Machine-learning estimates, not calculations

## Fm-3m Co2MnSi(110) on Fd-3m Si(110)
ML-estimated r²SCAN+rVV10 results
remark: this method failed a lab check: work of separation
work of interfacial separation: 3.6 J m-2

## R-3m Bi(01-15) on I41/amd Mo2N(101)
ML-estimated r²SCAN+rVV10 results
work of interfacial separation: 2.6 J m-2